Learned estimates of DFT results for known or invented materials.

Calculations on $\mathrm{N_{O}}$ in Hf$_3$ZrO$_8$ (space group No. 1) with ML-HSE06 (remark: further charges may be stable) yield a transition level above valence band (0/-1) of 2.06 eV.

Calculations on Sr$_6$AlCr(LaO$_3$)$_6$ (space group No. 148) (300 K) with ML-r²SCAN+U yield an isotopically pure lattice thermal conductivity of 2.11 W/(m K).

Calculations on the (001) surface of Tl2InTaS5 (space group P21) (from the bulk band edges) with ML-r²SCAN+rVV10 yield an ionization energy of 5.19 eV.

With ML-HSE06+SOC, we obtain for the In$_{0.125}$Al$_{0.1875}$Ga$_{0.6875}$As/silicon heterojunction, (110) orientation, at the in-plane lattice constant of GaAs (remark: this method failed a lab check) an electron barrier from the first layer into the second of -0.44 eV.

Calculations on the (0001) surface of Ca2MgIr3 (space group P63/mmc) with ML-r2SCAN yield a surface energy of 1.29 J/m2.

Calculations on CsCuS$_4$(100) surface (space group No. 19) (from the bulk band edges) with ML-HSE06 yield an ionization energy of 5.00 eV.

With ML-r2SCAN, we obtain for Ba6PdPt (space group P-31c) a bulk modulus of 13.7 GPa.

Calculations on hafnium oxide with a crystalline Ti$_3$Ta metal gate, with 4.5 O/nm² at the interface with ML-r2SCAN (remark: a learned potential made the glass; this method failed a lab check) yield an effective work function of 3.69 eV.

With ML-r2SCAN, we obtain for crystalline Re3MoC4 on amorphous Al2O3 with 7 O/nm² between them (remark: a learned potential made the glass) a unrelaxed work of separation of 1.76 J/m².

Calculations on KCu$_6$Se$_2$ (space group No. 123) with ML-r2SCAN (remark: without LO-TO splitting) yield a highest zone-center phonon frequency of 243 cm-1.

Calculations on $\mathrm{C_{O}}$ in nickel metaphosphate (NiP$_2$O$_6$) (space group No. 15) with ML-DD-RSH-CAM (remark: further charges may be stable) yield a transition level above valence band (0/-1) of 4.94 eV.

With ML-r2SCAN, we obtain for Sr$_6$Sn$_2$N (space group No. 225) a bulk modulus of 33.1 GPa.

With ML-HSE06, we obtain for Cs2Sc2GaP4Se2S14 (space group R3) a predicted band gap of 0.66 eV.

With ML-r²SCAN+rVV10, we obtain for amorphous Ge23Sb17Te60 (remark: a learned potential made the glass) a formation energy of 0.04 eV/atom.

With ML-r²SCAN+rVV10, we obtain for B3N3H6Cl6 (space group P21/c) a mean electron effective mass of 1.21 m_e.

Calculations on KSrBi$_2$ (space group No. 123) with ML-r2SCAN yield a plasma frequency of 5.55 eV.

With an ML model of a dielectric-dependent hybrid+SOC, we obtain for β-In0.5Ga1.5O3/β-Al0.25Ga1.75O3 on β-Ga2O3(001) (remark: this method failed a lab check) a hole barrier from the first layer into the second of 0.11 eV.

With ML-r²SCAN+rVV10, we obtain for a-Al$_{0.54}$Zr$_{0.33}$Hf$_{0.13}$O$_x$ (remark: a learned potential made the glass) a density of 5.05 g/cm³.

Calculations on holmium titanate/SiGe with ML-r²SCAN with hybrid band edges, after melting in r²SCAN (remark: this method failed a lab check; 4f levels left out) yield an electron barrier of 1.24 eV.

Calculations on LaY$_2$Au$_3$(021) surface (space group No. 65) with ML-r2SCAN yield a surface energy of 1.05 J/m2.

With ML-HSE06, we obtain for GaWSe3 (space group P3) a predicted band gap of 1.43 eV.

Calculations on a-Ge–As–Se (55 at.% Ge, 26 at.% As and 19 at.% Se) with ML-r²SCAN+rVV10 (remark: a learned potential made the glass) yield a density of 5.00 g/cm³.

With ML-r²SCAN with HSE06 band edges, we obtain for $\mathrm{V_{H}}$ in Sr$_2$(C$_2$O$_4$)Cl$_2$·2H$_2$O (space group No. 12) (remark: further charges may be stable) a transition level above valence band (+1/0) of 1.39 eV.

Calculations on ZnCoGe$_2$O$_6$(010) surface (space group No. 15) (from the bulk band edges) with ML-r²SCAN+U yield an ionization energy of 6.59 eV.